Estimated by a model fitted to DFT

ML-r²SCAN+rVV10 gives cubic Ag(111) on top of cubic KMgF3(100) (remark: this method failed a lab check: work of separation) an interfacial work of separation of 0.45 J m⁻².

ML-r²SCAN+rVV10 predicts that hexagonal Co(0001) on top of tetragonal InGaSb2(112) [zincblende (110)] (remark: this method failed a lab check: work of separation) has an interfacial work of separation of 1.86 J m⁻².

ML-r²SCAN+rVV10 gives P213 PdGa(100) on R3m Ga3PO7(11-20) (remark: this method failed a lab check: work of separation) an interfacial work of separation of 1.87 J m⁻².

ML-r²SCAN+rVV10 predicts that cubic PtSn2(110) on top of cubic MgSe2(110) (remark: this method failed a lab check: work of separation) has an interfacial work of separation of 0.92 J m⁻².

ML-r²SCAN+rVV10 gives 4H SiC(11-20) on Pmc21 InGaN2(010) [wurtzite (10-10)] an interfacial work of separation of 2.72 J m⁻².

ML-r²SCAN+rVV10 gives cubic BaNbO3(110) on top of tetragonal Ba2CaWO6(110) (remark: this method failed a lab check: work of separation) an interfacial work of separation of 1.58 J m⁻².

ML-r²SCAN+rVV10 predicts that cubic FeCo(110) on top of cubic KI(110) (remark: this method failed a lab check: work of separation) has an interfacial work of separation of 0.57 J m⁻².

ML-r²SCAN+rVV10 gives cubic ZrRu(110) on top of cubic Ta(111) an interfacial work of separation of 3.98 J m⁻².

ML-r²SCAN+rVV10 predicts that cubic Ir(111) on top of cubic Mg2Sn(111) (remark: this method failed a lab check: work of separation) has an interfacial work of separation of 2.74 J m⁻².

ML-r²SCAN+rVV10 gives hexagonal WC(10-10) on top of rhombohedral InSe(0001) (remark: this method failed a lab check: work of separation) an interfacial work of separation of 0.31 J m⁻².

ML-r²SCAN+rVV10 predicts that hexagonal MoC(11-20) on top of trigonal GaAsO4(0001) (remark: this method failed a lab check: work of separation) has an interfacial work of separation of 2.33 J m⁻².

ML-r²SCAN+rVV10 predicts that orthorhombic KAuO2(011) on top of orthorhombic V2MoO8(010) has an interfacial work of separation of 0.98 J m⁻².

ML-r²SCAN+rVV10 predicts that orthorhombic TaIrTe4(001) on top of cubic CuAu3(100) has an interfacial work of separation of 1.15 J m⁻².

ML-r²SCAN+rVV10 gives cubic PrCd(100) on top of tetragonal CuGaSe2(101) (remark: this method failed a lab check: work of separation) an interfacial work of separation of 2.41 J m⁻².

ML-r²SCAN+rVV10 predicts that cubic SrHg(110) on top of orthorhombic YGe3(010) has an interfacial work of separation of 1.69 J m⁻².

ML-r²SCAN+rVV10 gives R-3m RbSmO2(10-14) on P-3m1 La2O2S(0001) an interfacial work of separation of 0.84 J m⁻².

ML-r²SCAN+rVV10 gives orthorhombic Fe3Al2Si4(010) on top of cubic CdSe(110) (remark: this method failed a lab check: work of separation) an interfacial work of separation of 1.42 J m⁻².

ML-r²SCAN+rVV10 predicts that cubic PtAl(111) on top of cubic Rb2Te(111) (remark: this method failed a lab check: work of separation) has an interfacial work of separation of 0.69 J m⁻².

ML-r²SCAN+rVV10 gives cubic V3Sb(111) on top of hexagonal Tm(10-11) an interfacial work of separation of 3.15 J m⁻².

ML-r²SCAN+rVV10 predicts that R-3c LaCuO3(01-12) on P21/m HfTe3(001) has an interfacial work of separation of 0.67 J m⁻².

ML-r²SCAN+rVV10 gives tetragonal Mo2N(001) on top of cubic InTe(110) an interfacial work of separation of 1.97 J m⁻².

ML-r²SCAN+rVV10 predicts that monoclinic Cu6Sn5(100) on top of orthorhombic CaPtO3(010) (remark: this method failed a lab check: work of separation) has an interfacial work of separation of 2.88 J m⁻².

ML-r²SCAN+rVV10 predicts that tetragonal Y2BiO2(001) on top of cubic YIr2(110) has an interfacial work of separation of 2.86 J m⁻².

ML-r²SCAN+rVV10 predicts that tetragonal Cr5B3(101) on top of tetragonal CrO2(110) has an interfacial work of separation of 3.1 J m⁻².

ML-r²SCAN+rVV10 gives tetragonal Hf2Ge(112) on top of cubic TbHg(111) an interfacial work of separation of 3.19 J m⁻².

ML-r²SCAN+rVV10 gives orthorhombic SrNbO3(100) on top of orthorhombic Ga(001) an interfacial work of separation of 1.69 J m⁻².

ML-r²SCAN+rVV10 gives cubic ZrRu(100) on top of rhombohedral NiS(11-20) an interfacial work of separation of 3.51 J m⁻².

ML-r²SCAN+rVV10 gives monoclinic Pt5Se4(001) on top of cubic Rh(100) an interfacial work of separation of 2.67 J m⁻².

ML-r²SCAN+rVV10 gives W(110)/orthorhombic perovskite-structured LaGaO3(120) (remark: this method failed a lab check: a work of adhesion's change between two substrates) an interfacial work of separation of 2.06 J m⁻².

ML-r²SCAN+rVV10 predicts that cubic GeTe(111) on top of hexagonal GaS(0001) has an interfacial work of separation of 0.22 J m⁻².

ML-r²SCAN+rVV10 predicts that Fddd TiSi2(001) on P63/mmc Tm(0001) has an interfacial work of separation of 3.17 J m⁻².

ML-r²SCAN+rVV10 gives tetragonal Nb5Se4(110) on top of cubic LuPd(100) an interfacial work of separation of 2.26 J m⁻².